A fitted model's guesses:

## 4H-SiC with an a-Ta0.9Lu0.1O2.4 overlayer
ML-r²SCAN with hybrid band edges results
remark: a learned potential made the glass; this method failed a lab check
electron barrier: 0.3 eV

## BaTm3Al20Cu4Ni4 (space group Imm2), (010) surface
ML-DFT-r2SCAN results
work function: 4.0 eV

## orthorhombic Pt2Ge3(100) on monoclinic MgMoO4(110)
ML-r²SCAN+rVV10 results
remark: this method failed a lab check
work of separation: 0.6 J/m²

## SrTe2O6(0001) slab (space group P-31m), from the bulk band edges
ML-DFT-r2SCAN results
ionization potential: 4.2 eV